largely disordered Be3Ni/amorphous ZrO2 was studied in ML-DFT-r2SCAN (remark: a learned potential made the glass; this method failed a lab check), where its effective work function of the metal on the dielectric equals 3.8 eV. The (110) surface of MgSnTe2 in I-42d was studied in ML-r²SCAN+rVV10, where its ionization potential equals 5.1 eV.